Formula; Symmetry; Method; Bulk modulus of elasticity [GPa]
Co4Cu5AuS5; P4/mmm, tetragonal; ML-r2SCAN; 109